Calculated results with some random noise added

When a vacancy on the Cu sublattice in cuprite (Cu2O) is calculated with approximate HSE06 (remark: the host may rearrange around v_Cu(0)), the (-/0) charge transition level above the VBM is 0.81 eV.